# A fitted model's guesses for possibly hypothetical materials (not first-principles results)

Na3SbO4 in P2/c; ML-HSE06; electronic permittivity 2.91